AlNi₂S₄ in #227 by ML-PBEsol => energy of formation -0.62 eV per atom
interface of AlGaP (Al fraction 0.1875) with Al₀.₈₁₂₅Ga₀.₁₈₇₅As₀.₁₂₅P₀.₈₇₅ (substrate: AlP(001)) by ML-HSE06 + SOC (remark: this method failed a lab check) => hole barrier from the first layer into the second 0.29 eV
B4S3N2 in P1 by ML-r²SCAN+rVV10 => bulk modulus 79 GPa
Ni(111) on NiSi(011) (MnP structure) by ML-r²SCAN+rVV10 (remark: this method failed a lab check) => work of separation 3.81 J/m²
Nb₇Ca₉O₂₄ (11-20) surface in #148 by ML-r2SCAN => surface energy 1.14 J/m²
amorphous Ge₃₅Si₁₈As₁₁Se₃₀S₆ by ML-r²SCAN+D3 (remark: a learned potential made the glass) => predicted gap without tail states 1.42 eV
Sn₄PtZr₃La₂ in #115 by ML-r2SCAN => energy of formation -0.75 eV per atom
TiZr₃O₈ in #121, lithium at an interstitial site (Liᵢ) by an ML model of the study of a defect (r²SCAN, against HSE06's band edges) (remark: further charges may be stable) => defect's formation energy in mid-gap, under the growth that favours it -0.03 eV
scandium tantalate in #30, substitutional gallium impurity at the scandium site (GaSc) by ML-HSE06 (remark: further charges may be stable) => transition level above valence band (+1/0) 0.70 eV
amorphous SiO2/HfO2 with an oxide layer of 50% Pa and 50% Al by ML-r2SCAN (remark: a learned potential made the glass; this method failed a lab check; the HfO2 is largely crystalline) => threshold shift -0.002 V
Y₄GeS₄ (001) surface in #12 by ML-r2SCAN => surface energy 0.60 J/m²
Nb₂Se₂O₁₁ in #14, neutral oxygen vacancy (VO), O-rich growth conditions by ML-r2SCAN => defect formation energy 1.09 eV
amorphous Si54La27Ta19 oxide by ML-r2SCAN (remark: a learned potential made the glass) => formation energy -3.16 eV/atom
amorphous Ca₅₃Ag₃₃Se₁₄ by ML-r²SCAN with HSE06's shift (remark: a learned potential made the glass; this method failed a lab check) => predicted Tauc gap 1.92 eV
Cu₃Au(111)/Ti-terminated 211 MAX-type Ti₂SnC(0001) stack by ML-r²SCAN+rVV10 (remark: this method failed a lab check) => work of separation 4.12 J/m²
In0.5Al0.4375Ga0.0625As/AlAs0.1875Sb0.8125 on In0.3125Ga0.6875Sb(001) by ML-HSE06 + SOC (remark: this method failed a lab check) => hole barrier from the first layer into the second -0.13 eV